Provenance: each value below was estimated by a machine-learned model emulating the named method, and none was calculated or measured. Some random noise has been added.

Estimated minimum segregation energy (interface minus semiconductor interior, at the most favourable site) for the ScGe/Si(110) interface with the F interstitial (remark: an idealized interface) (ML-r2SCAN): -2.30 eV.
For reference, the ML-r2SCAN dopant segregation energy (positive if the dopant prefers the semiconductor interior to every interface site) for a substitutional N atom at an interface site in the W/Si(111) stack (remark: an idealized interface) is -1.1 eV.
The ML-r2SCAN best-site segregation energy for amorphous Al0.6Si0.4O1.7 on Si(001) with Na at an interstitial site at the interface (remark: an idealized interface; a learned potential made the glass) is about -3.1 eV.
ML-r2SCAN | one As atom in place of a host Si atom located at the SiGe(001)/TiGe2 boundary (remark: an idealized interface) | dopant segregation energy (positive if the dopant prefers the semiconductor interior to every interface site) | about -1.0 eV
